At the ML-r2SCAN meta-GGA level, orthorhombic Zr3GaN (space group Cmcm, no. 63) shows a DOS(E_F) of 0.52 per eV per atom. At the ML-r²SCAN+rVV10 level, monoclinic Sc5Ag2N2 (space group C2/m, no. 12) shows an imaginary dielectric function ε_2 (interband only) at 2 eV of 11. At the ML-r²SCAN+rVV10 shifted to the HSE06 gap level, triclinic MgSb2F12 (magnesium hexafluoroantimonate) (space group P-1, no. 2) shows an Abbe number (ν_d) of 82. At the ML-r²SCAN+rVV10 shifted to the HSE06 gap level, monoclinic N6H8O5 (space group P2/c, no. 13) shows an Abbe number (ν_d) of 29. At the ML-r²SCAN+U level, MnNiRhO4 (space group Imma) shows a Drude plasma energy (maximum over directions) of 1.4 eV. According to ML-r²SCAN+rVV10, orthorhombic BaYAgSe2S (space group Cmcm, no. 63) (at 300 kelvin) has a percentage contribution of tunneling to thermal conductivity of 6. According to ML-r²SCAN+rVV10, Ba6P3N (space group R-3) has an effective hole mass along the crystallographic c axis of 4 m_e. According to ML-r²SCAN+rVV10 shifted to the HSE06 gap, orthorhombic FeSeCl (space group Pmmn, no. 59) has a direct optical absorption onset E_onset at 10 μm⁻¹ of 1.6 eV. At the ML-r2SCAN meta-GGA level, cubic AuBe2 (space group Fd-3m, no. 227) shows an E_coh of 3.8 eV atom⁻¹. At the ML-r²SCAN+rVV10 shifted to the HSE06 gap level, triclinic CaZnNF (space group P-1, no. 2) shows a c-axis refractive index at 589 nm of 2.1. According to ML-r2SCAN meta-GGA, SrPdF4 (space group I4/mcm) has an elastic constant C44 of 28 GPa. According to ML-r2SCAN meta-GGA, orthorhombic Ca2Au4In3 (space group Cmce, no. 64) has a calculated density of 10 g cm⁻³. According to ML-r2SCAN meta-GGA, rhombohedral Sr3Y2Ga5As2Rh4 (space group R-3m, no. 166) has a DOS(E_F) of 0.49 per eV per atom. According to ML-r2SCAN meta-GGA, tetragonal Sr2Zn4GaSc3 (space group P-4m2, no. 115) has a reflectivity at 450 nm of 48 %. According to ML-r²SCAN shifted to the HSE06 gap + SOC, tetragonal BeIn2Te4As4S4 (space group I-4, no. 82) has a double refraction at long wavelengths of 0.5. According to ML-r2SCAN meta-GGA, trigonal Zr7SiN8 (space group P3m1, no. 156) has a lattice vibrational free energy at 298 K of 41 meV per atom.